- a-Si–Sr–K–O (23.8 at.% Si, 11.7 at.% Sr, 3.5 at.% K and 61 at.% O): ML-r²SCAN+rVV10 (remark: a learned potential made the glass) modulus of elasticity in tension 56 GPa
- amorphous Li43Ge27Al25P5 oxide: ML-r²SCAN+rVV10 (remark: a learned potential made the glass) modulus of elasticity in tension 83 GPa
- amorphous W58Al23Co11Mo8: ML-r²SCAN (remark: a learned potential made the glass; the modulus is about 15% above a fully relaxed glass's) modulus of elasticity in tension 197 GPa
- a-CSH (atomic ratio C:S:H = 33:61:6, density 2.661 g/cm³): ML-r²SCAN+rVV10 (remark: a learned potential made the glass) modulus of elasticity in tension 73 GPa